Estimates for ideal, clean interfaces

yttrium monoselenide (100) [Fm$\bar{3}$m]/Ti$_{6}$Ge$_{5}$(010) [Ibam] / estimated r2SCAN+rVV10 / interface separation energy: 1.7 J m-2
calcium pyrotantalate (110) [Fd$\bar{3}$m]/sodium oxide (110) [Fm$\bar{3}$m] / estimated r2SCAN+rVV10 / interface separation energy: 1.3 J m-2
LaRh$_{2}$(111) [Fd$\bar{3}$m]/sodium fluoride (100) [Fm$\bar{3}$m] / estimated r2SCAN+rVV10 (remark: this method failed a lab check: work of separation) / interface separation energy: 0.5 J m-2
Pm-3m LaPd3(110) on Im-3m Fe(100) / estimated r2SCAN+rVV10 / interface separation energy: 2.9 J m-2
trivanadium silicide (100) [Pm$\bar{3}$n]/ruthenium ditelluride (100) [Pa$\bar{3}$] / estimated r2SCAN+rVV10 (remark: this method failed a lab check: work of separation) / interface separation energy: 2.8 J m-2
Cd(0001) on Mo2C(101) (ζ-Fe2N structure) / estimated r2SCAN+rVV10 (remark: this method has passed no lab check, and failed one on pairs that react) / work of interfacial separation per unit area: 2.2 J m-2
Li$_{2}$CeN$_{2}$(0001) [P$\bar{3}$m1]/MgO$_{2}$H$_{2}$(0001) [P$\bar{3}$m1] / estimated r2SCAN+rVV10 / interface separation energy: 0.8 J m-2
TiAl(101) on PtSi(011) (MnP structure) / estimated r2SCAN+rVV10 (remark: this method has passed no lab check, and failed one on pairs that react) / work of interfacial separation per unit area: 2.9 J m-2